These calculated values have been blurred a little, so none is exact

compound & space group & case & method & binding energy of the complex for neutral pair from neutral constituents (energy cost of separating the pair) [eV] \\
\hline
2H-molybdenum disulfide & P6$_{3}$/mmc, #194 & P$_{\mathrm{S}}$–H$_{\mathrm{i}}$ complex & approximate hybrid DFT (HSE06) & 2.54 \\